Estimated by a model fitted to DFT

- MgO (Fm-3m), Se on the O sublattice in the first coordination shell of substitutional Cd on the Mg site: ML-HSE06 binding energy (positive if they attract) (Cd_Mg(+1) + Se_O(+1) → Cd_Mg–Se_O(+2)) 0.31 eV